Calculated results with some random noise added

- ferroelectric orthorhombic hafnium oxide, lanthanum replacing hafnium paired with scandium replacing hafnium: approximate HSE06 (remark: the host may rearrange around La_Hf–Sc_Hf(0)) transition level (2-/0) above Ev 1.22 eV